Estimated by a model fitted to DFT

When In at a Si site next to substitutional Pd on the Si sublattice in silicon is calculated with estimated HSE06 (remark: shallow levels aren't counted), the ε(0/-1) above the valence band maximum is 0.76 eV. We ran ML-predicted HSE06 on the As_Si-Se_N complex in β-Si3N4 (P63/m) (remark: shallow levels aren't counted) and found that its transition level above valence band (+2/0) is 2.35 eV. When one C atom in an interstitial position with the Sb-on-C substitution as its nearest neighbour in 4H-SiC (P63mc) is calculated with ML-HSE06 (remark: shallow levels aren't counted), the location of ε(+1/0) above the valence band edge is 2.01 eV. When Ga on the In site paired with substitutional Na on the In sublattice in bixbyite In2O3 (Ia-3) is calculated with ML-predicted HSE06 (remark: shallow levels aren't counted), the 0/-1 thermodynamic level (from VBM) is 0.88 eV. We ran ML-estimated HSE06 on a Sc_Hf substitution beside As replacing an O atom in HfZrO4 (Pc) (an ordered alloy) (remark: shallow levels aren't counted) and found that its ε(+4/+2) above the valence band maximum is 2.01 eV. When a single Na atom replacing Al in the first coordination shell of an extra Cr atom between lattice sites in α-Al2O3 is calculated with ML-predicted HSE06 (remark: shallow levels aren't counted), the ε(0/-1) referenced to the valence band edge is 4.57 eV. When the C_Cd-In_Cd pair in zinc-blende CdTe is calculated with ML-predicted HSE06 (remark: shallow levels aren't counted), the transition level above valence band (+3/+1) is 0.62 eV. We ran estimated HSE06 on a complex of interstitial copper and interstitial manganese in monoclinic HfO2 (P21/c) (remark: shallow levels aren't counted) and found that its transition level above valence band (+6/+5) is 1.17 eV. We ran ML-predicted HSE06 on a nearest-neighbor pair of In replacing a Zr atom and a Ba_Zr substitution in monoclinic ZrO2 (remark: shallow levels aren't counted) and found that its location of ε(-1/-3) above the valence band edge is 2.05 eV. When substitutional Al on the Sn site as a nearest neighbour of I at a site normally held by O in rutile SnO2 is calculated with ML-HSE06 (remark: shallow levels aren't counted), the position of the +4/+2 level above the VBM is 0.35 eV. We ran estimated HSE06 on the Zn-on-Al substitution with N at a site normally held by Al as its nearest neighbour in wurtzite AlN (P63mc) (remark: shallow levels aren't counted) and found that its transition level above valence band (+1/0) is 1.78 eV. We ran ML-estimated HSE06 on an interstitial Ni atom next to Si at a site normally held by N in bulk hexagonal BN (remark: shallow levels aren't counted) and found that its +2/+1 ionization level above the VBM is 0.92 eV. When the N_O-Te_O complex in argutite (GeO2) is calculated with ML-estimated HSE06 (remark: shallow levels aren't counted), the transition level for +3/+2 relative to the VBM is 1.02 eV. We ran estimated HSE06 on B at a site normally held by Si immediately neighbouring one Hf atom in place of a host Si atom in alpha-quartz SiO2 (P3221) (remark: shallow levels aren't counted) and found that its ε(+1/0) above the valence band maximum is 0.33 eV. We ran ML-HSE06 on a complex of Na replacing a C atom and a C atom at an interstitial site in C (Fd-3m) (remark: shallow levels aren't counted) and found that its transition level above valence band (0/-1) is 2.74 eV. We ran ML-HSE06 on the first-neighbour pair formed by Mg at a site normally held by Ga and substitutional P on the Ga site in zinc-blende GaAs (remark: shallow levels aren't counted) and found that its ε(0/-1) − E_V is 1.1 eV. We ran ML-estimated HSE06 on Te on Ge's site next to interstitial Li in diamond-cubic Ge (Fd-3m) (remark: shallow levels aren't counted) and found that its transition level above valence band (+3/+1) is 0.44 eV. We ran ML-estimated HSE06 on Ni substituting for Ga adjacent to the Hf_Ga substitutional defect in β-Ga2O3 (remark: shallow levels aren't counted) and found that its transition level above valence band (+1/0) is 1.09 eV. We ran ML-predicted HSE06 on Fe at a site normally held by Al and the S_O substitutional defect on neighbouring sites in rhombohedral LaAlO3 (remark: shallow levels aren't counted) and found that its +6/+5 charge-state transition energy above the VBM is 0.44 eV. We ran ML-predicted DFT-HSE06 on a pair made of vanadium in an interstitial position and Cu in an interstitial position in zinc-blende Si0.5Ge0.5 (ordered arrangement of the alloy atoms) (remark: shallow levels aren't counted) and found that its transition level above valence band (+1/0) is 0.65 eV. We ran ML-HSE06 on the nearest-neighbour pair of N occupying one O site and the Ni_i defect in anatase (TiO2) (remark: shallow levels aren't counted) and found that its ε(+7/+1) − E_V is 1.88 eV. When O on N's site next to Zr on Ga's site in wurtzite GaN is calculated with ML-estimated HSE06 (remark: shallow levels aren't counted), the location of ε(+2/0) above the valence band edge is 3.03 eV. When a complex of Ti in place of one La atom and a Na atom at an interstitial site in hexagonal La2O3 is calculated with ML-HSE06 (remark: shallow levels aren't counted), the +1/0 charge-state transition energy above the VBM is 4.32 eV. We ran estimated HSE06 on a single Ni interstitial immediately neighbouring the O_F substitutional defect in fluorite CaF2 (remark: shallow levels aren't counted) and found that its (-1/-2) level measured from the valence band maximum is 9.4 eV. We ran surrogate HSE06 on hafnium at a zinc site paired with a Si_S substitution in zinc-blende ZnS (remark: shallow levels aren't counted) and found that its +2/+1 ionization level above the VBM is 0.54 eV. When Na at a site normally held by In directly beside Mn at an interstitial site in zinc-blende InP is calculated with ML-estimated HSE06 (remark: shallow levels aren't counted), the thermodynamic +1/0 level above the valence band is 0.17 eV. We ran ML-estimated HSE06 on As on In's site next to As on Zn's site in InGaZnO4 (P2/m) (an ordered alloy) (remark: shallow levels aren't counted) and found that its +3/+1 level, VBM-referenced is 2.21 eV. When a nearest-neighbor pair of a C_i interstitial and C substituting for Se in zinc-blende ZnSe is calculated with ML-predicted HSE06 (remark: shallow levels aren't counted), the transition level for 0/-2 relative to the VBM is 1.94 eV. We ran ML-HSE06 on Fe on Zr's site next to interstitial H in zircon (ZrSiO4) (remark: shallow levels aren't counted) and found that its E(0/-1) − E_VBM is 3.57 eV. When Mn on Mg's site next to a vacancy of O in MgO (Fm-3m) is calculated with surrogate HSE06 (remark: shallow levels aren't counted), the (+1/0) level measured from the valence band maximum is 3.82 eV. We ran estimated HSE06 on the Ga_Y-F_i pair in bixbyite Y2O3 (remark: shallow levels aren't counted) and found that its position of the +1/0 level above the VBM is 0.99 eV. We ran surrogate HSE06 on a V_Ti vacancy beside a W atom occupying a Ti site in tetragonal SrTiO3 (remark: shallow levels aren't counted) and found that its thermodynamic charge transition level (+2/-2) from the valence band is 1.13 eV.